| Formula | Theory | ρ$_{mass}$ [g/cm^3] |
|---|---|---|
| amorphous La51Se40Al9 oxide | an ML model of a learned potential | 4.99 |
| amorphous silicon strontium oxynitride (Si$_{0.96}$Sr$_{0.04}$O$_{1.354}$N$_{0.404}$) | an ML model of a learned potential | 2.55 |
| amorphous Si$_{0.62}$La$_{0.38}$O$_{1.81}$ | an ML model of a learned potential | 3.95 |
| amorphous Ge13Ga16S71 | an ML model of a learned potential | 2.64 |
| amorphous Sb$_{0.35}$As$_{0.33}$Si$_{0.32}$ | an ML model of a learned potential | 4.81 |
| amorphous Al58Si24Sc18 oxide | an ML model of a learned potential | 2.88 |
| amorphous Te$_{0.58}$Ge$_{0.29}$Sb$_{0.13}$ | an ML model of a learned potential | 5.69 |
| amorphous lanthanum silicon oxynitride (La$_{0.6}$Si$_{0.4}$O$_{1.504}$N$_{0.131}$) | an ML model of a learned potential | 5.06 |
| amorphous As$_{0.44}$Te$_{0.36}$Se$_{0.2}$ | an ML model of a learned potential | 4.97 |
| amorphous magnesium silicon oxynitride (Mg$_{0.54}$Si$_{0.46}$O$_{0.824}$N$_{0.424}$) | an ML model of a learned potential | 2.81 |
| amorphous As12Si6Se82 | an ML model of a learned potential | 3.95 |
| amorphous aluminum silicon oxynitride (Al$_{0.53}$Si$_{0.47}$O$_{1.283}$N$_{0.301}$) | an ML model of a learned potential | 2.71 |
| amorphous Se$_{0.5}$Ge$_{0.22}$Mg$_{0.19}$As$_{0.09}$ | an ML model of a learned potential | 4.11 |
| amorphous silicon yttrium aluminum oxynitride (Si$_{0.61}$Y$_{0.35}$Al$_{0.04}$O$_{0.921}$N$_{0.589}$) | an ML model of a learned potential | 3.73 |
| amorphous La$_{0.53}$Si$_{0.42}$Y$_{0.05}$O$_{1.71}$ | an ML model of a learned potential | 4.84 |
| amorphous As$_{0.48}$Te$_{0.39}$S$_{0.13}$ | an ML model of a learned potential | 4.88 |
| amorphous Si73Al17Sc10 oxynitride with 35% N | an ML model of a learned potential | 2.76 |
| amorphous lanthanum silicon titanium oxynitride (La$_{0.58}$Si$_{0.37}$Ti$_{0.05}$O$_{0.965}$N$_{0.497}$) | an ML model of a learned potential | 5.16 |
| amorphous Si$_{0.69}$Mg$_{0.25}$Ti$_{0.06}$O$_{1.75}$ | an ML model of a learned potential | 2.40 |
| amorphous Te$_{0.49}$Sb$_{0.36}$Ga$_{0.08}$Ge$_{0.07}$ | an ML model of a learned potential | 5.81 |
| amorphous silicon lanthanum yttrium oxynitride (Si$_{0.87}$La$_{0.1}$Y$_{0.03}$O$_{1.156}$N$_{0.519}$) | an ML model of a learned potential | 3.09 |
| amorphous Al$_{0.66}$Mg$_{0.27}$Si$_{0.07}$O$_{1.4}$ | an ML model of a learned potential | 2.83 |
| amorphous silicon titanium oxynitride (Si$_{0.72}$Ti$_{0.28}$O$_{1.381}$N$_{0.413}$) | an ML model of a learned potential | 2.80 |
| amorphous As38Ga7Se55 | an ML model of a learned potential | 4.36 |
| amorphous S31As11Te22Se36 | an ML model of a learned potential | 4.05 |
| amorphous Se$_{0.57}$Ga$_{0.28}$Ge$_{0.15}$ | an ML model of a learned potential | 4.57 |
| amorphous Se$_{0.34}$Ge$_{0.3}$Rh$_{0.19}$Sb$_{0.17}$ | an ML model of a learned potential | 5.04 |
| amorphous Al$_{0.53}$Mg$_{0.4}$Sc$_{0.07}$O$_{1.3}$ | an ML model of a learned potential | 2.96 |
| amorphous As$_{0.4}$Te$_{0.21}$S$_{0.21}$Sb$_{0.18}$ | an ML model of a learned potential | 4.78 |
| amorphous Al48Mg31Si11Ti10 oxide | an ML model of a learned potential | 2.90 |
| amorphous Ga$_{0.96}$Ti$_{0.04}$O$_x$ | an ML model of a learned potential | 4.28 |
| amorphous silicon lanthanum strontium oxynitride (Si$_{0.46}$La$_{0.37}$Sr$_{0.17}$O$_{1.176}$N$_{0.313}$) | an ML model of a learned potential | 4.57 |